Predictions of a model fitted to DFT:

ML-r2SCAN+rVV10 predicts that CrAgP2Br6 (2L) (remark: this method failed a lab check) has an ideal work of separation of 0.208 J/m2.
ML-DFT-PBEsol predicts that a (0001)-oriented surface of Zr3Sn2B4 (#164) has a work function of 4.95 eV.